Neural-network predictions for real and hypothetical materials:

* orthorhombic Co6Fe3GaGe4Ir18 [Immm, #71]: ML-r2SCAN states at the Fermi level 0.549 per eV per atom
* tetragonal AuNbSi [P4/nmm, #129]: ML-r2SCAN states at the Fermi level 0.344 per eV per atom
* rhombohedral Y4RuRh2Cd intermetallic [R-3m, #166]: ML-r2SCAN states at the Fermi level 0.484 per eV per atom
* monoclinic lithium selenide Li3Se4 [C2/m, #12]: ML-r2SCAN+rVV10 states at the Fermi level 0.177 per eV per atom
* orthorhombic Sb2Te3 (antimony(III) telluride) [Pmma, #51]: ML-r2SCAN states at the Fermi level 0.097 per eV per atom
* Sc2Ni3Pd3 [Pmmm]: ML-r2SCAN states at the Fermi level 0.683 per eV per atom
* monoclinic La12Ag5Ru intermetallic [C2/m, #12]: ML-r2SCAN+rVV10 states at the Fermi level 1.07 per eV per atom
* monoclinic ordered Hf2Te2.5S0.5 [C2/m, #12]: ML-r2SCAN states at the Fermi level 0.270 per eV per atom
* orthorhombic Ni6VIn intermetallic [Cmmm, #65]: ML-r2SCAN states at the Fermi level 0.447 per eV per atom
* rhombohedral Sc2Al2Sn intermetallic [R-3m, #166]: ML-r2SCAN states at the Fermi level 0.472 per eV per atom
* trigonal As6Ni4SbV3 [P3m1, #156]: ML-r2SCAN states at the Fermi level 0.457 per eV per atom
* Sc2RhAl [P4/mmm]: ML-r2SCAN states at the Fermi level 0.519 per eV per atom
* tetragonal Pd9Pt2Sc2TeZr [P4/mbm, #127]: ML-r2SCAN states at the Fermi level 0.323 per eV per atom
* CdBPtAuN4 [P4mm]: ML-r2SCAN+U states at the Fermi level 0.163 per eV per atom
* orthorhombic Pt12SSn3 [Pbcn, #60]: ML-r2SCAN states at the Fermi level 0.367 per eV per atom
* monoclinic Fe3Ge4IrMoZn3 [C2/m, #12]: ML-r2SCAN states at the Fermi level 0.375 per eV per atom
* monoclinic calcium aluminum nickel germanide Ca5Al8Ni2Ge [Pm, #6]: ML-r2SCAN states at the Fermi level 0.380 per eV per atom
* trigonal lanthanum magnesium silicide LaMg4Si2 [P-3m1, #164]: ML-r2SCAN states at the Fermi level 0.335 per eV per atom
* hexagonal gold germanide AuGe [P6/mmm, #191]: ML-r2SCAN states at the Fermi level 0.374 per eV per atom
* CoPd6Ni [C2/m]: ML-r2SCAN states at the Fermi level 0.92 per eV per atom
* triclinic magnesium gallium bromide MgGa5Br2 [P1, #1]: ML-r2SCAN states at the Fermi level 0.098 per eV per atom
* tetragonal scandium manganese germanide ScMn3Ge2 [P4/mmm, #123]: ML-r2SCAN states at the Fermi level 0.582 per eV per atom
* orthorhombic Sn6TeY2 [Cmmm, #65]: ML-r2SCAN states at the Fermi level 0.320 per eV per atom
* orthorhombic MoV2Co intermetallic [Immm, #71]: ML-r2SCAN states at the Fermi level 0.77 per eV per atom